Machine-learning estimates, not calculations

Q: What does ML-estimated hybrid DFT (HSE06) give for the beryllium–arsenic complex (Be_Hf–As_Hf) in monoclinic hafnium(IV) oxide [P2_1/c]?
A: The binding energy Eb (As_Hf′′′ + Be_Hf′′ -> (As_Hf–Be_Hf)′′′′′, isolated defects minus complex) is -0.58 eV.

Q: What does surrogate hybrid DFT (HSE06) give for the lithium–boron complex (Li_i–B_Si) in 4H-carborundum?
A: The binding energy Eb (neutral pair from neutral constituents, isolated defects minus complex) is 4.13 eV.

Q: What does estimated hybrid DFT (HSE06) give for the vacancy–lithium complex (V_N–Li_B) in c-boron nitride?
A: The binding energy Eb (Fermi energy at the conduction band edge, isolated defects minus complex) is 1.37 eV.

Q: What does surrogate hybrid DFT (HSE06) give for the rhenium–nitrogen complex (Re_Zr–N_O) in hafnium zirconate (HfZrO4) [Pc] (modeled as an ordered alloy) (remark: shallow levels aren't counted)?
A: The (2+/+) double donor level above the valence band is 2.94 eV.